Estimates for ideal, clean interfaces

Formula, Method, Remark, Result
P-62m Yb3Si5 (10-11) grown on P63mc CdBr2 (0001), ML-r2SCAN+rVV10, this method failed a lab check: work of separation, work of interfacial separation 0.54 J m-2
Al(111) on ZrSi(111) (FeB structure), ML-r2SCAN+rVV10, "this method has passed no lab check, and failed one on pairs that react", work of separation (WoS) 2.21 J m-2
Fm-3m Ag (111) grown on I-42d SiO2 (110), ML-r2SCAN+rVV10, this method failed a lab check: work of separation, work of interfacial separation 0.82 J m-2
R-3 Y6WO12 (10-11) grown on R-3m KNdS2 (10-11), ML-r2SCAN+rVV10, -, work of interfacial separation 1.1 J m-2
Fm-3m NiSi2 (110) grown on Cmce BaB2Se6 (001), ML-r2SCAN+rVV10, this method failed a lab check: work of separation, work of interfacial separation 0.37 J m-2
P4/mmm MnGa (001) grown on Amm2 BaTiO3 (100), ML-r2SCAN+rVV10, this method failed a lab check: work of separation, work of interfacial separation 2.59 J m-2
Fm-3m VN (100) grown on C2/m CuNbO3 (110), ML-r2SCAN+rVV10, this method failed a lab check: work of separation, work of interfacial separation 1.07 J m-2
Fd-3m Ge(100) on P21/c NdS2(100), ML-r2SCAN+rVV10, -, work of interfacial separation 1.08 J m-2
Pm-3m TlBr (110) grown on P-3m1 CaMg2Sb2 (0001), ML-r2SCAN+rVV10, -, work of interfacial separation 0.62 J m-2
P21/m Ir4Si5(100) on Pbam Pb3O4(110), ML-r2SCAN+rVV10, this method failed a lab check: work of separation, work of interfacial separation 2.5 J m-2
P63/mmc Ti2AlC (0001) grown on Im-3m V (100), ML-r2SCAN+rVV10, -, work of interfacial separation 3.92 J m-2
interface between Pd (111) and LaGaO3 (120) (orthorhombic perovskite structure), ML-r2SCAN+rVV10, this method failed a lab check: a work of adhesion's change between two substrates, work of separation (WoS) 1.47 J m-2